Machine-learning estimates, not calculations

Formula; Theory; Remark; Work of separation [J m-2]
orthorhombic Ag3Sn(001) with a δ-NbN(100) overlayer; ML-predicted r2SCAN+rVV10; -; 1.29
orthorhombic CsPbBr3(010) with a tetragonal TiAl(110) overlayer; ML-predicted r2SCAN+rVV10; this method failed a lab check: work of separation; 0.98
orthorhombic GeSe(100) with a cubic BAs(110) overlayer; ML-predicted r2SCAN+rVV10; -; 0.86
hexagonal WN(10-10) with a cubic ScPt3(111) overlayer; ML-predicted r2SCAN+rVV10; -; 2.11
orthorhombic AlTaO4(010) with a cubic KBr(110) overlayer; ML-predicted r2SCAN+rVV10; -; 0.53
tetragonal MoSi2(101) with a trigonal Ti2O(10-10) overlayer; ML-predicted r2SCAN+rVV10; -; 4.34
cubic CaS(100) with an orthorhombic CrB(111) overlayer; ML-predicted r2SCAN+rVV10; this method failed a lab check: work of separation; 0.98
trigonal NiTe2(0001) with a hexagonal WC(11-20) overlayer; ML-predicted r2SCAN+rVV10; -; 1.8
P42/mnm IrO2(100) on Pm-3m MgPd(111); ML-predicted r2SCAN+rVV10; -; 2.61
hexagonal Hf(0001) with a WC-type MoP(0001) overlayer; ML-predicted r2SCAN+rVV10; -; 5.74
hexagonal MoS2(0001) with a stannite Ag2ZnSnS4(001) overlayer; ML-predicted r2SCAN+rVV10; -; 0.4
Fm-3m TbN(100) on Pca21 CoAsS(100); ML-predicted r2SCAN+rVV10; -; 1.17
rutile RuO2(100) with an orthorhombic Ru5Si3(010) overlayer; ML-predicted r2SCAN+rVV10; -; 3.1
orthorhombic TcP3(100) with a monoclinic Nb2Se(100) overlayer; ML-predicted r2SCAN+rVV10; this method failed a lab check: work of separation; 1.81
orthorhombic TiGe2(001) with a bcc Li(110) overlayer; ML-predicted r2SCAN+rVV10; -; 1.68
P-421c Pd4Se(100) on Pm-3m ThRh3(111); ML-predicted r2SCAN+rVV10; -; 3.73
Ti(0001) in contact with Ru-terminated RuSi(111); ML-predicted r2SCAN+rVV10; this method has passed no lab check, and failed one on pairs that react; 5.08
rhombohedral Bi(0001) with an orthorhombic LaRh(111) overlayer; ML-predicted r2SCAN+rVV10; -; 1.32
tetragonal BaS3(100) with a rhombohedral NaInSe2(01-12) overlayer; ML-predicted r2SCAN+rVV10; -; 0.5
cubic TmAu(110) with a tetragonal Ta4N5(001) overlayer; ML-predicted r2SCAN+rVV10; -; 2.62
Fm-3m PtIn2(111) on I-42d CuAlS2(110); ML-predicted r2SCAN+rVV10; this method failed a lab check: work of separation; 0.79
Im-3m K(111) on Fddd TiSi2(010); ML-predicted r2SCAN+rVV10; -; 1.08
cubic CdSe(110) with a bcc W(100) overlayer; ML-predicted r2SCAN+rVV10; this method failed a lab check: work of separation; 2.28
Re(0001) in contact with IrO2(110); ML-predicted r2SCAN+rVV10; this method has passed no lab check, and failed one on pairs that react; 3.49
cubic BaZrO3(110) with a rhombohedral BaTiO3(11-20) overlayer; ML-predicted r2SCAN+rVV10; -; 2.87
Cmcm LaRh(010) on Pa-3 CuS2(110); ML-predicted r2SCAN+rVV10; -; 3.52
cubic ZrIr3(111) with a tetragonal TiAlN2(001) [rock salt (100)] overlayer; ML-predicted r2SCAN+rVV10; -; 3.59
tetragonal Ba2ZnN2(101) with a fcc Ag(110) overlayer; ML-predicted r2SCAN+rVV10; this method failed a lab check: work of separation; 1.02
zinc-blende ZnTe(110) with a cubic GeTe(110) overlayer; ML-predicted r2SCAN+rVV10; -; 0.64
orthorhombic FeAl3Si2(110) with an orthorhombic RuB2(001) overlayer; ML-predicted r2SCAN+rVV10; -; 3.67
orthorhombic FeSe2(010) with a hexagonal YCuO2(10-10) overlayer; ML-predicted r2SCAN+rVV10; -; 0.58
Cu3Au(111) in contact with C-terminated WC(0001); ML-predicted r2SCAN+rVV10; this method has passed no lab check, and failed one on pairs that react; 3.79